# Output of a DFT surrogate for materials that may not exist (not first-principles results)

We ran ML-HSE06 hybrid DFT on N on the O site (N_O) in triclinic SnHf3Sr4O12 in No. 2 (remark: further charges may be stable) and found that its (+/0) defect level above the top of the valence band is 1.5 eV.

We ran ML-DD-RSH-CAM on Ho on the Ca site (Ho_Ca) in triclinic SnHf3Ca4O12 in No. 2 (remark: further charges may be stable; 4f levels left out) and found that its (+/0) defect level above the top of the valence band is 6.6 eV.

We ran ML-r2SCAN with HSE06 band edges on I on O's site in Cs2PbV2O7 in R-3m (remark: further charges may be stable) and found that its (+/0) defect level above the top of the valence band is 2.7 eV.

We ran ML-HSE06 hybrid DFT on interstitial O in LuB3O6 in Cc (remark: further charges may be stable) and found that its (+/0) defect level above the top of the valence band is 0.7 eV.

When interstitial H in Sb2OS2 in P-1 is calculated with ML-HSE06 hybrid DFT (remark: further charges may be stable), the (+/0) defect level above the top of the valence band is 2.0 eV.

When Li on the Tc site (Li_Tc) in tetragonal TcF4 (technetium tetrafluoride) in No. 139 is calculated with ML-r2SCAN with HSE06 band edges (remark: further charges may be stable), the (+/0) defect level above the top of the valence band is 0.9 eV.

We ran ML-r2SCAN meta-GGA on La on the Al site (La_Al) in rhombohedral Al2O3 (aluminum oxide) in No. 167 (remark: further charges may be stable) and found that its (+/0) defect level above the top of the valence band is 1.1 eV.

We ran ML-DD-RSH-CAM on Mg on the Na site (Mg_Na) in rhombohedral Sc3Na3TeS8 in No. 166 (remark: further charges may be stable) and found that its (+/0) defect level above the top of the valence band is 2.2 eV.

When O on the P site (O_P) in tetragonal Cd2GeSiP4 in No. 82 is calculated with ML-r2SCAN with HSE06 band edges (remark: further charges may be stable), the (+/0) defect level above the top of the valence band is 0.9 eV.

When Zr on the Dy site (Zr_Dy) in rhombohedral DyKS2 in No. 166 is calculated with ML-r2SCAN+rVV10 with HSE06 band edges (remark: further charges may be stable; 4f levels left out), the (+/0) defect level above the top of the valence band is 2.5 eV.

We ran ML-r2SCAN with HSE06 band edges on O on the N site (O_N) in hexagonal Al5C3N in No. 186 (remark: further charges may be stable) and found that its (+/0) defect level above the top of the valence band is 1.6 eV.

When N on the O site (N_O) in trigonal TiCaTeO6 in No. 149 is calculated with ML-DD-RSH-CAM (remark: further charges may be stable), the (+/0) defect level above the top of the valence band is 2.5 eV.